A fitted model's guesses for real and hypothetical materials

- RbCd$_{3}$InS$_{5}$ (rubidium cadmium indium sulfide) [P1, #1]: ML-DFT-r2SCAN (remark: without LO-TO splitting) maximum zone-center phonon frequency (no LO-TO splitting) 341 cm^-1
- Nb$_{2}$O$_{5}$(111)/Au(001) interface: ML-r2SCAN+rVV10 with HSE06 band edges electron barrier height 0.85 eV
- Cs$_{3}$Mo$_{2}$N$_{5}$ (cesium molybdenum nitride) [I4$_{1}$, #80], missing Mo atom: ML-DFT-HSE06 (remark: further charges may be stable) E(1+/0) - E$_{VBM}$ 1.75 eV
- Sc-Au-Ir compound Sc$_{6}$AuIr$_{5}$ [Cmmm, #65]: ML-DFT-r2SCAN ω$_{p}$ 4.14 eV
- SiO$_{2}$/HfO$_{2}$ (amorphous, oxide dipole layer with Ge/Pb = 75/25): ML-DFT-r2SCAN (remark: a learned potential made the glass; this method failed a lab check; the HfO2 is largely crystalline) V$_{th}$ shift -0.412 V
- amorphous C76Nb16Bi8 oxide: ML-DFT-r2SCAN (remark: a learned potential made the glass) static dielectric constant 9.2
- film of bcc Nb(110) on hexagonal CrSi$_{2}$(10-10): ML-r2SCAN+rVV10 with HSE06 band edges (remark: this method failed a lab check) electron barrier height 1.08 eV
- Sr$_{3}$Mg$_{3}$Ga$_{4}$W$_{3}$Au$_{6}$ [I-4m2, #119]: ML-DFT-r2SCAN bulk modulus K 86 GPa
- trigonal BaMg$_{2}$Sb$_{2}$(0001) grown on tetragonal Ga$_{2}$Te$_{5}$(121): ML-r2SCAN+rVV10 (remark: this method failed a lab check) ideal work of separation (W$_{sep}$) 0.61 J/m2
- Cu$_{2}$Zr$_{2}$O$_{5}$ (copper zirconium oxide) [Immm, #71], Zr self-interstitial, under the most favorable growth conditions for the defect: ML-r2SCAN with HSE06 band edges (remark: further charges may be stable) energy of defect formation with the Fermi level at the gap centre 5.45 eV
- Sr$_{2}$OS [I-42d, #122]: ML-DFT-r2SCAN hole effective mass 1.91 m₀
- Al$_{0.875}$Ga$_{0.125}$As$_{0.75}$P$_{0.25}$/In$_{0.125}$Al$_{0.875}$As$_{0.75}$P$_{0.25}$ interface, (001) orientation, at the in-plane lattice constant of InP: ML-HSE06 with spin–orbit coupling (remark: this method failed a lab check) valence-band offset (first layer minus the second layer) 0.04 eV
- Fe$_{9}$Co$_{12}$Ge$_{8}$Rh$_{6}$ [R-3m, #166]: ML-DFT-PBEsol electrical resistivity at 300 K 12.2 uOhm cm
- In0.4375Ga0.5625Sb/In0.25Al0.4375Ga0.3125Sb on InAs0.8125Sb0.1875(110): ML-HSE06 with spin–orbit coupling (remark: this method failed a lab check) valence-band offset (first layer minus the second layer) 0.25 eV
- two-layer PTe slab: ML-r2SCAN+rVV10 (remark: this method failed a lab check) work of adhesion (W$_{ad}$) 0.311 J/m2
- amorphous Al76Si24 oxynitride with 34% N: ML-r2SCAN+rVV10 (remark: a learned potential made the glass) Young's modulus 178 GPa
- monoclinic ScNbO$_{4}$(110) covered by pyrochlore Gd$_{2}$Ti$_{2}$O$_{7}$(110): ML-r2SCAN+rVV10 with HSE06 band edges (remark: 4f levels left out) valence-band offset (film minus the substrate) -0.02 eV
- C$_{13}$H$_{9}$BrO [P-1, #2]: ML-r2SCAN+U enthalpy of formation -0.05 eV/atom
- β-Ga$_{2}$O$_{3}$/β-Al$_{0.25}$In$_{0.5}$Ga$_{1.25}$O$_{3}$ interface, (001) orientation, at the in-plane lattice constant of β-Ga$_{2}$O$_{3}$: an ML model of a dielectric-dependent hybrid with spin–orbit coupling (remark: this method failed a lab check) valence-band offset (first layer minus the second layer) -0.19 eV
- K$_{3}$SmI$_{6}$ (potassium samarium iodide) [P2$_{1}$/c, #14], (100)-oriented surface: ML-r2SCAN+rVV10 surface energy σ 0.19 J/m2
- Li$_{3}$As$_{4}$O$_{12}$ [P2$_{1}$/c, #14]: ML-DFT-r2SCAN isotopically pure average lattice thermal conductivity at 300 K (r2SCAN, BTE) 3.21 W m⁻¹ K⁻¹
- amorphous Al9Sb73Te18: ML-r2SCAN+rVV10 (remark: a learned potential made the glass) mass density 5.84 g/cc
- HfZr$_{2}$O (hafnium zirconium oxide) [Pnna, #52]: ML-DFT-r2SCAN bulk modulus K 145 GPa
- GaPO$_{4}$(01−12)/Ga(010) interface: ML-r2SCAN+rVV10 (remark: this method failed a lab check) separation work 0.81 J/m2
- two-layer Nb$_{2}$PdS$_{6}$ slab: ML-r2SCAN+rVV10 (remark: this method failed a lab check) work of adhesion (W$_{ad}$) 0.350 J/m2
- YNi3 on InGaP2(001): ML-r2SCAN with HSE06 band edges (remark: this method failed a lab check) electron barrier height 0.51 eV
- La-Zr-V-Ga compound La$_{2}$ZrV$_{4}$Ga$_{3}$ [P-4m2, #115]: ML-DFT-r2SCAN ω$_{p}$ 1.73 eV
- Na$_{4}$WO$_{5}$ (sodium tungsten oxide) [C2/c, #15]: ML-DFT-r2SCAN hole effective mass 12.0 m₀
- SiY$_{5}$Ag$_{6}$(021) surface [Cmmm, #65]: ML-DFT-r2SCAN work function 3.06 eV
- K$_{2}$SeO$_{3}$(023) surface [P2$_{1}$/c, #14]: ML-r2SCAN+rVV10 surface energy σ 0.35 J/m2
- Fe-Rh-Pd compound Fe$_{3}$Rh$_{2}$Pd$_{3}$ [Pmmm, #47]: ML-DFT-PBEsol elastic shear modulus 89 GPa
- Ge/Hg$_{0.125}$Cd$_{0.3125}$Mg$_{0.5625}$S interface, (001) orientation, at the in-plane lattice constant of Si$_{0.59}$Ge$_{0.41}$: ML-HSE06 with spin–orbit coupling (remark: this method failed a lab check) conduction-band offset (second layer minus the first layer) -0.27 eV